Machine-learning estimates, not calculations

Nb$_{3}$Ge (100) (Pm$\bar{3}$n)/Cu$_{2}$ZnSiTe$_{4}$ (001) (I$\bar{4}$2m) / ML-estimated r²SCAN+rVV10 (remark: this method failed a lab check: work of separation) / ideal work of separation (W$_{sep}$): 2.3 J/m²
P4/mbm Ta3B2(111) on Cmcm TiSi2(001) / ML-estimated r²SCAN+rVV10 / ideal work of separation (W$_{sep}$): 4.3 J/m²
Fm-3m ZrN(100) on Pm-3m PdCu3(110) / ML-estimated r²SCAN+rVV10 / ideal work of separation (W$_{sep}$): 2.4 J/m²
NbAs$_{2}$ (001) (C2/m)/MgPdF$_{6}$ (01$\bar{1}$2) (R$\bar{3}$) / ML-estimated r²SCAN+rVV10 (remark: this method failed a lab check: work of separation) / ideal work of separation (W$_{sep}$): 4.7 J/m²
HgPo (110) (Fm$\bar{3}$m)/Po (100) (Pm$\bar{3}$m) / ML-estimated r²SCAN+rVV10 / ideal work of separation (W$_{sep}$): 0.7 J/m²
Pm-3m LiTl(100) on P42/nmc HfO2(100) / ML-estimated r²SCAN+rVV10 (remark: this method failed a lab check: work of separation) / ideal work of separation (W$_{sep}$): 1.8 J/m²
Er$_{2}$O$_{2}$Se (0001) (P$\bar{3}$m1)/CuAlS$_{2}$ (101) (I$\bar{4}$2d) / ML-estimated r²SCAN+rVV10 / ideal work of separation (W$_{sep}$): 0.7 J/m²
P42/mnm CrO2(100) on Cmcm TiSi2(010) / ML-estimated r²SCAN+rVV10 / ideal work of separation (W$_{sep}$): 2.8 J/m²
VB$_{2}$ (10$\bar{1}$2) (P6/mmm)/BaZnO$_{2}$ (01$\bar{1}$2) (P3$_{1}$21) / ML-estimated r²SCAN+rVV10 (remark: this method failed a lab check: work of separation) / ideal work of separation (W$_{sep}$): 2.2 J/m²
R-3m Bi(0001) on Fm-3m Yb(100) / ML-estimated r²SCAN+rVV10 / ideal work of separation (W$_{sep}$): 1.3 J/m²
P4/mmm FePd(001) on Fm-3m Co2FeAl(111) / ML-estimated r²SCAN+rVV10 / ideal work of separation (W$_{sep}$): 5.4 J/m²
Li (110) (Im$\bar{3}$m)/ScAlO$_{3}$ (100) (Pnma) / ML-estimated r²SCAN+rVV10 (remark: this method failed a lab check: work of separation) / ideal work of separation (W$_{sep}$): 1.7 J/m²
TcP$_{3}$ (100) (Pnma)/Ba$_{2}$NF (01$\bar{1}$2) (R$\bar{3}$m) / ML-estimated r²SCAN+rVV10 / ideal work of separation (W$_{sep}$): 0.7 J/m²
Ir (111) (Fm$\bar{3}$m)/BaAg$_{5}$ (10$\bar{1}$0) (P6/mmm) / ML-estimated r²SCAN+rVV10 / ideal work of separation (W$_{sep}$): 2.6 J/m²
In (001) (I4/mmm)/TiNb$_{3}$O$_{6}$ (10$\bar{1}$1) (R$\bar{3}$) / ML-estimated r²SCAN+rVV10 (remark: this method failed a lab check: work of separation) / ideal work of separation (W$_{sep}$): 0.6 J/m²
Mo$_{5}$Ge$_{3}$ (110) (I4/mcm)/NbRu (111) (P4/mmm) / ML-estimated r²SCAN+rVV10 / ideal work of separation (W$_{sep}$): 4.2 J/m²
R-3m CdCN2(01-12) on Pnma GdAlO3(100) / ML-estimated r²SCAN+rVV10 / ideal work of separation (W$_{sep}$): 1.6 J/m²
Nb$_{3}$Te (111) (Pm$\bar{3}$n)/Ba$_{3}$SnO (100) (Pm$\bar{3}$m) / ML-estimated r²SCAN+rVV10 / ideal work of separation (W$_{sep}$): 1.8 J/m²
InGaP$_{2}$ (100) (P$\bar{4}$m2) [zincblende (110)]/BaB$_{2}$Se$_{6}$ (001) (Cmce) / ML-estimated r²SCAN+rVV10 / ideal work of separation (W$_{sep}$): 0.3 J/m²
TaRu (111) (P4/mmm)/Ni$_{3}$Sn$_{4}$ (001) (C2/m) / ML-estimated r²SCAN+rVV10 / ideal work of separation (W$_{sep}$): 3.4 J/m²
YOF (0001) (R$\bar{3}$m)/AgScSe$_{2}$ (0001) (P$\bar{3}$m1) / ML-estimated r²SCAN+rVV10 / ideal work of separation (W$_{sep}$): 0.5 J/m²
CoGe (100) (C2/m)/Ti$_{3}$Al (10$\bar{1}$0) (P6$_{3}$/mmc) / ML-estimated r²SCAN+rVV10 / ideal work of separation (W$_{sep}$): 4.3 J/m²
Mo (100) (Im$\bar{3}$m)/Ni$_{3}$N (11$\bar{2}$1) (P6$_{3}$22) / ML-estimated r²SCAN+rVV10 / ideal work of separation (W$_{sep}$): 4.6 J/m²
Y$_{5}$Ge$_{3}$ (0001) (P6$_{3}$/mcm)/In (101) (I4/mmm) / ML-estimated r²SCAN+rVV10 / ideal work of separation (W$_{sep}$): 2.1 J/m²